Estimates for ideal, clean interfaces

Formula, Functional, Remark, Work per unit area to separate the interface into two free surfaces [J/m2]
hexagonal Be(0001)/tetragonal Ba2ZrO4(001) junction, ML-predicted r2SCAN+rVV10, this method failed a lab check: work of separation, 0.67
cubic InAs(100)/trigonal Te(10-10) junction, ML-predicted r2SCAN+rVV10, -, 0.6
cubic ZrRu(110)/TaN(10-10) (P-6m2) junction, ML-predicted r2SCAN+rVV10, -, 3.24
Pmmn TaNi3(001) on I-42d CuGaSe2(110), ML-predicted r2SCAN+rVV10, this method failed a lab check: work of separation, 2.11
orthorhombic RuB2(110)/cubic Si(110) junction, ML-predicted r2SCAN+rVV10, this method failed a lab check: work of separation, 3.23
I4/mcm Ir3Si(101) on R-3m Pt2Te3(0001), ML-predicted r2SCAN+rVV10, -, 1.7
Pm-3n V3Si(110) on Fm-3m LaH2(110), ML-predicted r2SCAN+rVV10, -, 2.22
cubic Pb(111)/tetragonal Dy2O2Te(101) junction, ML-predicted r2SCAN+rVV10, this method failed a lab check: work of separation, 0.65
cubic PrCd(111)/cubic YMg(100) junction, ML-predicted r2SCAN+rVV10, -, 1.96
I4/mcm BaTe2(112) on P-3m1 La2O3(0001), ML-predicted r2SCAN+rVV10, -, 0.72
cubic LaPt2(111)/tetragonal HgCdTe2(100) [zincblende (110)] junction, ML-predicted r2SCAN+rVV10, this method failed a lab check: work of separation, 1.76
orthorhombic MoGe2(100)/orthorhombic Y4C5(010) junction, ML-predicted r2SCAN+rVV10, -, 2.21
orthorhombic YGe3(010)/cubic HfPdSn(100) junction, ML-predicted r2SCAN+rVV10, this method failed a lab check: work of separation, 2.57
cubic ZrMo2(110)/hexagonal NiSb(10-10) junction, ML-predicted r2SCAN+rVV10, -, 3.61
rhombohedral PdCoO2(01-12)/hexagonal MoS2(0001) junction, ML-predicted r2SCAN+rVV10, this method failed a lab check: work of separation, 0.7
orthorhombic CaCl2(110)/rhombohedral RbHoS2(10-14) junction, ML-predicted r2SCAN+rVV10, -, 0.64
cubic YIr2(110)/cubic BaZrO3(110) junction, ML-predicted r2SCAN+rVV10, this method failed a lab check: work of separation, 1.76
orthorhombic Ni2Si(100)/monoclinic NdB3O6(10-1) junction, ML-predicted r2SCAN+rVV10, this method failed a lab check: work of separation, 1
cubic HfW2(110)/cubic V3Ge(110) junction, ML-predicted r2SCAN+rVV10, -, 5.92
cubic CoSi(111)/trigonal Ta2C(01-11) junction, ML-predicted r2SCAN+rVV10, -, 4.25
cubic PdSb2(110)/cubic NdZn(100) junction, ML-predicted r2SCAN+rVV10, -, 2.5
orthorhombic CaSO4(010)/rhombohedral B(01-12) junction, ML-predicted r2SCAN+rVV10, -, 0.94
cubic YH2(111)/hexagonal Co(10-10) junction, ML-predicted r2SCAN+rVV10, -, 2.52
rhombohedral Sr3V2O8(01-12)/hexagonal Si3N4(10-10) junction, ML-predicted r2SCAN+rVV10, -, 2